Estimates, from a fitted model

ML-estimated bandgap [electron volts]:
DyFe5Bi4O15, 2.05
NaSnPS$_4$, 2.52
NdHg$_3$(TeCl$_3$)$_2$, 2.94
InTe$_4$Sb$_2$Br, 0.79
F-43m Ba0.95Cd0.05S, 3.65
Li$_{21}$Y$_2$P$_{14}$V$_3$, 1.10
Cs$_{0.8}$K$_{3.2}$PbCl$_6$, 4.12
Na0.01Cs0.99LaGeS4, 3.53
Er$_{0.25}$In$_{0.75}$Te$_3$, 0.66
Sb0.26Bi0.74SeI, 1.35
In$_{0.0816}$Al$_{1.9584}$Se$_3$, 3.06
Ag$_3$NbS$_{3.8}$Se$_{0.2}$ (P$\bar{4}$3m, no. 215), 2.37
Ag$_3$SbCl$_8$, 2.56
H5AuN2F4, 3.46
Ca$_2$Co$_{0.4}$Ru$_{0.6}$O$_4$, 1.01
Ga$_{1.1}$Sb$_{0.9}$Se$_{0.15}$, 0.70